Properties predicted by machine learning for possibly hypothetical materials (not calculations).

With ML-r2SCAN+rVV10, we obtain for a-Ag18Se34Te48 (remark: a learned potential made the glass) a bond length (mean) of 2.750 Å.
With ML-r2SCAN+rVV10, we obtain for a-ZrO2-La2O3-Al2O3-SiO2 (15.4 mol% La2O3, 8 mol% Al2O3 and 3.7 mol% SiO2, balance ZrO2) (remark: a learned potential made the glass) a bond length (mean) of 2.199 Å.